Machine-learning estimates for materials that may not exist (not first-principles results).

Er_Sr in SrMg2As2 in P-3m1 (growth conditions giving the lowest defect formation energy) was studied in ML-r2SCAN+rVV10 with HSE06 band edges (remark: further charges may be stable), where its defect formation energy at mid-gap equals 0.2 eV.